Values estimated by a neural network for materials that may not exist:

Calculations on AuCu3 in contact with BeTe(001) with ML-r2SCAN with HSE06 band edges (remark: this method failed a lab check) yield an electron injection barrier of 1.88 eV.